Machine-learning estimates, not calculations

[surrogate HSE06] hexagonal GaN, Cd_Ga substitution next to a Ti_Ga substitution (remark: shallow levels aren't counted): transition level above valence band (+1/0) = 0.06 eV
[surrogate HSE06] w-AlN, nearest-neighbour configuration of the Fe interstitial and Y on the Al sublattice (remark: shallow levels aren't counted): ε(0/-1) above the valence band maximum = 5.59 eV
[estimated HSE06] polar orthorhombic HfO2 (Pca21), La on Hf's site next to Sn on Hf's site (remark: shallow levels aren't counted): position of the +2/+1 level above the VBM = 0.38 eV
[ML-predicted HSE06] silicon, complex of a Cr atom at an interstitial site and a F interstitial (remark: shallow levels aren't counted): transition level above valence band (+2/0) = 0.24 eV